All values below are estimates from a machine-learned model of what the named method would give, not calculations or measurements. Some random noise has been added.

[ML-predicted r2SCAN] The interfacial work of separation (both surfaces relaxed, impurity retained by the one that binds it more strongly) for a layer of Ru(0001) on a substrate of LiF(001) with 0.57 ML of boron sandwiched between them (remark: not checked against measurements) is about 0.38 J/m^2.
The ML-predicted r2SCAN+rVV10 relaxed film-substrate work of separation for an overlayer of Cu(001) on TiO2-ended BaTiO3(001) with boron at an areal density of 6.3 nm^-2 at the buried interface (remark: this method failed a lab check: a work of adhesion's change between two substrates) is 1.98 J/m^2.
The value we adopt for the ML-predicted r2SCAN+rVV10 relaxed work of separation (cost per unit area of detaching the film, with the impurity on the more favourable face) of an overlayer of Cu(001) on TiSi-ended Ti5Si3(0001) with an amount of boron equivalent to 0.67 ML at the buried interface (remark: this method has passed no lab check, and failed one on pairs that react) is 2.96 J/m^2.
Property: relaxed work of separation (cost per unit area of detaching the film, with the impurity on the more favourable face); system: Ag(111) deposited over 12.6 fluorine atoms per square nanometre on C49-structured TiSi2(111) (remark: this method has passed no lab check, and failed one on pairs that react); ML-predicted r2SCAN+rVV10 value: 0.9 J/m^2.
